ML-RPBE predicts that the (100) cubic SrEuMgWO6 surface (F-43m) has a ΔE_H (RPBE) of -0.24 eV.

ML-BEEF-vdW, on RPBE's structures gives the (121) surface of Pt3Au2 (P4/m) an adsorption energy ΔE_O calculated with the BEEF-vdW functional of 1.40 eV.

ML-RPBE gives the (001) tetragonal Si3CuIn4 surface (P4/mmm) a ΔE_H (RPBE) of 0.21 eV.

ML-RPBE predicts that the (023) orthorhombic Sc3Rh2Si3 surface (Cmcm) has a RPBE adsorption energy of OH of -1.66 eV.

ML-RPBE gives the (0001) surface of Li2Pt2Mg (R-3m) a ΔE_H (RPBE) of -0.35 eV.

an ML model of the study of adsorption in HSE06+D4 (starting from r2SCAN's structures) predicts that the (100) monoclinic HfScNb16N4 surface (C2/m) has a COOH adsorption energy (HSE06+D4) of -3.25 eV.

an ML model of the study of adsorption in HSE06+D4 (starting from r2SCAN's structures) predicts that the (110) surface of Sr3Sn2O7 (Cmcm) has a ΔE_ads of H (HSE06-D4) of -0.65 eV.

an ML model of the study of adsorption in HSE06 (starting from r2SCAN's structures) predicts that the (100) orthorhombic YCu2Ge surface (Cmcm) has a HSE06 ΔE_ads(F) of -2.38 eV.

an ML model of the study of adsorption in HSE06+D4 (starting from r2SCAN's structures) predicts that the (120) monoclinic BaSc4S7 surface (P21/c) has a ΔE_ads of H (HSE06-D4) of 0.27 eV.

ML-RPBE predicts that the (10-10) rhombohedral Sc4NiGe8 surface (R-3m) has a ΔE_N (RPBE) of -0.33 eV.

ML-DFT-r2SCAN predicts that the (031) orthorhombic CaYPt2 surface (Pmn21) has a r²SCAN adsorption energy of F of -2.58 eV.

an ML model of the study of adsorption in HSE06+D4 (starting from r2SCAN's structures) gives the (001) orthorhombic YRh3S8 surface (Immm) a ΔE_ads of O (HSE06-D4) of 1.12 eV.

ML-RPBE predicts that the (010) orthorhombic LaCu3Ge surface (Cmcm) has a RPBE adsorption energy of CO of -0.90 eV.

ML-RPBE predicts that the (110) surface of Sr3FeTe2PdO10 (I-43m) has a RPBE adsorption energy of OOH of 3.07 eV.

an ML model of the study of adsorption in HSE06+D4 (starting from r2SCAN's structures) gives the (120) orthorhombic Sc4Ni14Te14PIr surface (Pccm) a ΔE_ads of H (HSE06-D4) of -0.68 eV.

ML-DFT-r2SCAN predicts that the (10-14) surface of AgGeTe2 (R-3m) has a r2SCAN-calculated adsorption energy E_ads for OOH of 4.07 eV.

an ML model of the study of adsorption in HSE06+D4 (starting from r2SCAN's structures) gives the (010) orthorhombic NbS5 surface (Cmcm) a NH3 adsorption energy (HSE06+D4) of -0.57 eV.

ML-RPBE predicts that the (210) surface of MoCoB (Pnma) has a ΔE_O (RPBE) of -0.87 eV.

ML-RPBE predicts that the (111) cubic HfRh3B surface (Pm-3m) has a RPBE adsorption energy of CO of -1.67 eV.

an ML model of the study of adsorption in HSE06 (starting from r2SCAN's structures) predicts that the (111) orthorhombic Sr3Ir surface (Cmcm) has a HSE06 ΔE_ads(C) of 2.59 eV.

an ML model of the study of adsorption in HSE06 (starting from r2SCAN's structures) predicts that the (102) tetragonal CoIn2Te4 surface (I-42m) has a HSE06 ΔE_ads(O) of 1.84 eV.

an ML model of the study of adsorption in HSE06 (starting from r2SCAN's structures) gives the (110) cubic VMnRu2 surface (Fm-3m) a HSE06 ΔE_ads(H) of -0.95 eV.

ML-DFT-r2SCAN gives the (103) tetragonal ZrPAl5 surface (P4/mmm) a r²SCAN adsorption energy of O of -1.89 eV.

ML-RPBE predicts that the (101) orthorhombic SrCu3Zn surface (Imma) has a ΔE_H (RPBE) of -0.32 eV.

an ML model of the study of adsorption in HSE06+D4 (starting from r2SCAN's structures) gives the (100) surface of Ca3Hf10Mn2Zn6Co3 (Pmmm) a ΔE_ads of N (HSE06-D4) of -2.54 eV.

an ML model of the study of adsorption in HSE06 (starting from r2SCAN's structures) gives the (001) orthorhombic ScTiSbO6 surface (P21212) a ΔE_ads(H2O) at the HSE06 level of -1.05 eV.

ML-RPBE gives the (011) orthorhombic Na3Be2ZnP3 surface (Cmcm) a ΔE_O (RPBE) of -0.13 eV.

ML-DFT-r2SCAN gives the (01-18) rhombohedral Mg2Ti5C3 surface (R-3m) a r²SCAN adsorption energy of N of -3.06 eV.

ML-DFT-r2SCAN gives the (101) monoclinic Ho5IrS8 surface (P2/m) a r²SCAN adsorption energy of N of 0.17 eV.

an ML model of the study of adsorption in HSE06 (starting from r2SCAN's structures) gives the (21-31) hexagonal TlDy6S4 surface (P-6m2) a HSE06 ΔE_ads(H) of -1.23 eV.

an ML model of the study of adsorption in HSE06 (starting from r2SCAN's structures) gives the (110) cubic Al11GaNi5Ag2 surface (I-43m) a HSE06 ΔE_ads(F) of -1.69 eV.

ML-RPBE predicts that the (101) orthorhombic DyIrAu surface (Pnma) has a ΔE_H (RPBE) of -0.61 eV.